Values estimated by a neural network:

[ML-r2SCAN meta-GGA] Zr₂Os₃B₅ [C2], (201) surface: surface energy = 2.60 J/m2
[ML-r2SCAN meta-GGA] MnRu2O6 [P42/mnm]: shear modulus = 104 GPa
[ML-r2SCAN+rVV10] Zr₇Al₁₆Ni₇GeRu [P4/mmm]: bulk modulus = 142 GPa
[ML-HSE06 hybrid DFT] Cr₂(HgN₂)₃ [R-3c], (11-20) surface, from the bulk band edges: ionization energy = 5.76 eV
[ML-r2SCAN meta-GGA] MgV₂Ru₃ [P4/mmm]: bulk modulus = 199 GPa
[ML-RPBE] Ga₂SiS [I-42d], (110) surface: adsorption energy of S by RPBE = -0.41 eV
[ML-HSE06 hybrid DFT] Dy₂OS₂ [P2₁/c], F_S center (remark: further charges may be stable; 4f levels left out): transition level above valence band (+1/0) = 3.50 eV
[ML-HSE06 hybrid DFT] CdZnSiSe4 [I-4]: estimated band gap = 2.79 eV
[ML-r2SCAN+rVV10] Ba₂CaCdPo₂O₂ [P6₃mc], (10-10) surface: ionization energy = 4.02 eV
[ML-r2SCAN with HSE06 band edges] SiO2 [P2/m], N on O's site (remark: further charges may be stable): transition level above valence band (0/-1) = 3.69 eV
[ML-r2SCAN+rVV10] Fe(110)/Ta₂Si(101) (CuAl2 type) (remark: this method failed a lab check): work of separation = 4.51 J/m²
[ML-r2SCAN meta-GGA] YNiGa₂Al₂ [Cmcm]: estimated band gap = 0.00 eV
[ML-r2SCAN+rVV10] amorphous 57SiO₂–36MgO–7TiO₂ (mol%) (remark: a learned potential made the glass): formation energy = -2.98 eV/atom
[ML-r2SCAN+rVV10, with PBEsol+U's ε∞] Tl₂MnSnS₄ [I-42m]: static permittivity = 25.4
[ML-r2SCAN+U] rubidium hexafluorouranate(IV) (Rb₂UF₆) [P-3m1]: estimated band gap = 2.10 eV
[ML-r2SCAN+rVV10 with HSE06 band edges] monoclinic BiVO₄(010) on top of hexagonal CdS(11-20): valence offset (film less substrate) = -1.02 eV